Surrogate-model predictions

{"compound": "ZrO2", "space_group": "P4_2/nmc, tetragonal", "system": "Co_i diffusion, tetragonal, charge state 0", "method": "surrogate r²SCAN", "migration barrier [eV]": 1.42}
{"compound": "SiC", "space_group": "F-43m, cubic", "system": "vacancy-assisted diffusion of substitutional molybdenum on silicon sites, 3C, charge state -2", "method": "ML-predicted r²SCAN", "migration barrier [eV]": 4.12}
{"compound": "TiN", "system": "vacancy-assisted diffusion of substitutional bismuth on titanium sites", "method": "estimated r²SCAN", "migration barrier [eV]": 4.15}
{"compound": "C", "space_group": "Fd-3m, cubic", "system": "Mo_i diffusion, diamond-cubic, charge state +2", "method": "ML-estimated HSE06", "migration barrier [eV]": 3.1}
{"compound": "WSe2", "space_group": "P6_3/mmc, hexagonal", "system": "Sb_i diffusion, bulk 2H, charge state +3", "method": "surrogate HSE06", "migration barrier [eV]": 1.57}
{"compound": "Y2O3", "space_group": "Ia-3, cubic", "system": "Mn_i diffusion, bixbyite, charge state 0", "method": "surrogate HSE06", "migration barrier [eV]": 0.71}
{"compound": "ZnSe", "system": "Fe_i diffusion, charge state 0", "method": "ML-r²SCAN", "migration barrier [eV]": 0.56}
{"compound": "Ga2O3", "space_group": "C2/m, monoclinic", "system": "Nb_i diffusion, β-phase, charge state +2", "method": "ML-r²SCAN", "migration barrier [eV]": 1.18}
{"compound": "GaP", "space_group": "F-43m", "system": "Nb migration by the interstitial mechanism, zinc-blende, charge +5", "method": "ML-estimated r²SCAN", "migration barrier [eV]": 2.43}
{"compound": "AlN", "system": "Sb_i diffusion, charge state 0", "method": "ML-r²SCAN", "migration barrier [eV]": 1.36}
{"compound": "Si2N2O", "space_group": "Cmc2_1, orthorhombic", "system": "W_i diffusion, orthorhombic, charge state 0", "method": "surrogate r²SCAN", "migration barrier [eV]": 0.92}
{"compound": "TiO2", "space_group": "I4_1/amd, tetragonal", "system": "F_i diffusion, anatase, charge state +1", "method": "surrogate r²SCAN", "migration barrier [eV]": 1.62}
{"compound": "NiSi2", "space_group": "Fm-3m, cubic", "system": "vacancy-assisted diffusion of substitutional nitrogen on nickel sites, fluorite-type", "method": "ML-r²SCAN", "migration barrier [eV]": 2.88}
{"compound": "Sc2O3", "space_group": "Ia-3, cubic", "system": "Br_i diffusion, bixbyite, charge state +1", "method": "ML-HSE06", "migration barrier [eV]": 1.66}
{"compound": "BN", "space_group": "F-43m, cubic", "system": "Re_i diffusion, zinc-blende, charge state 0", "method": "estimated r²SCAN", "migration barrier [eV]": 1.96}
{"compound": "SiGe", "space_group": "F-43m, cubic", "system": "I_i diffusion, ordered zinc-blende, charge state +3", "method": "ML-r²SCAN", "migration barrier [eV]": 2.01}